{"compound": "rhombohedral copper chromium bismuth sulfide (Cu2Cr3BiS8)", "space_group": "R-3m", "method": "ML-r²SCAN", "C11 [GPa]": 143}
{"compound": "Sr4Mg3In", "space_group": "P4/mmm", "method": "ML-r²SCAN", "C11 [GPa]": 33}
{"compound": "tetragonal Ba8FeBi5 intermetallic", "space_group": "I-4", "method": "ML-r2SCAN+rVV10", "C11 [GPa]": 53}
{"compound": "Ba2MgRh4Au3", "space_group": "P-4m2", "method": "ML-r²SCAN", "C11 [GPa]": 138}
{"compound": "cubic radium holmium bismuth oxide (Ra2HoBiO6)", "space_group": "Fm-3m", "method": "ML-r²SCAN", "C11 [GPa]": 250}
{"compound": "monoclinic Y2MgGaPd intermetallic", "space_group": "C2/m", "method": "ML-r²SCAN", "C11 [GPa]": 100}
{"compound": "orthorhombic strontium palladium gallium antimonide (SrPd2GaSb)", "space_group": "Imm2", "method": "ML-r²SCAN", "C11 [GPa]": 120}
{"compound": "C4H14Cl2O11S2Mo", "space_group": "R3m", "method": "ML-r2SCAN+rVV10", "C11 [GPa]": 38}
{"compound": "rhombohedral Ba24Cu2Pd3Pt10 intermetallic", "space_group": "R-3m", "method": "ML-r²SCAN", "C11 [GPa]": 38}
{"compound": "tetragonal Cu1 Sb1 Se4 Zn2", "space_group": "I-42m", "method": "ML-r2SCAN+rVV10", "C11 [GPa]": 72}
{"compound": "tetragonal C1 Mn6 Si2 Te1", "space_group": "P-4m2", "method": "ML-r²SCAN", "C11 [GPa]": 163}
{"compound": "cubic yttrium manganese selenide (YMn4Se8)", "space_group": "Fm-3m", "method": "ML-r²SCAN", "C11 [GPa]": 71}